formula	functional	work of separation without relaxation [J m-2]
monolayer PdSe2 in contact with W (110)	ML-r²SCAN+rVV10	4.88
monolayer MoS2 in contact with Zn (10-10)	ML-r²SCAN+rVV10	0.43